Calculated results with some random noise added

At the approximate HSE06 level, the first-neighbour pair formed by substitutional In on the Ga site and the Cd_Ga substitutional defect in wurtzite GaN shows a complex binding energy for total charge +1 of -0.1 eV.